{"formula": "Ba3Ta2O8", "sg": "R-3m", "case": "(10-11) surface, from the bulk band edges", "xc": "ML-HSE06", "ionization energy [eV]": 5.59}
{"formula": "ZrSe2S (001) surface", "sg": "P21/m", "case": "from the bulk band edges", "xc": "ML-HSE06", "ionization energy [eV]": 6.12}
{"formula": "Ca2O(SeO4)", "sg": "C2/m", "case": "(201) facet, from the bulk band edges", "xc": "ML-HSE06", "ionization energy [eV]": 6.58}
{"formula": "TiSiAg4F12 (001) surface", "sg": "P21/c", "case": "from the bulk band edges", "xc": "ML-r²SCAN", "ionization energy [eV]": 6.74}
{"formula": "Sm3Si6N11 (100) surface", "sg": "P4bm", "case": "from the bulk band edges", "xc": "ML-HSE06", "remark": "4f levels left out", "ionization energy [eV]": 5.32}
{"formula": "LaH3 (10-10) surface", "sg": "P-3c1", "case": "from the bulk band edges", "xc": "ML-r²SCAN", "ionization energy [eV]": 2.64}
{"formula": "C7H4IN (11-3) surface", "sg": "P21/c", "case": "from the bulk band edges", "xc": "ML-HSE06", "ionization energy [eV]": 6.11}
{"formula": "ordered GaTe0.5S2.5 (100) surface", "sg": "P1", "case": "from the bulk band edges", "xc": "ML-HSE06", "ionization energy [eV]": 6.52}